Machine-learning estimates for known or invented materials (not first-principles results):

Task: estimate the ML-r2SCAN+U+rVV10 result for Hg2I6Mg (C2/m).
Answer: hole eff. mass 1.20 m₀